Surrogate-model predictions

At the ML-predicted r²SCAN+rVV10 level, P63/mmc Cd(10-10) on Fd-3m Si(110) (remark: this method failed a lab check: work of separation) shows a work of separation of 1.6 J/m².
According to ML-predicted r²SCAN+rVV10, InN(10-10) on PdS2(001) has a work of separation of 0.7 J/m².